amorphous Ta16B10.1Nb5.3O68.6
functional: ML-DFT (r2SCAN)
remark: a learned potential made the glass
total dielectric constant (electronic + ionic): 14.2

Zn3(AlO3)Br3 (No. 2)
functional: ML-r2SCAN+rVV10
bulk modulus K: 31.3 GPa